Surrogate-model predictions

Calculations on Pm-3m TbMg(111) on Pnma PbBr2(001) with estimated r2SCAN+rVV10 (remark: this method failed a lab check: work of separation) yield a work of separation of 2.02 J/m².

Calculations on P42/mnm SnO2(110) on Pnma Sn2S3(001) with estimated r2SCAN+rVV10 yield a work of separation of 0.51 J/m².

With estimated r2SCAN+rVV10, we obtain for Ta6S(001) on top of Mo5Ge3(101) a work of separation of 4.96 J/m².

Calculations on ErMg(111) on top of FePd(001) with estimated r2SCAN+rVV10 yield a work of separation of 3.37 J/m².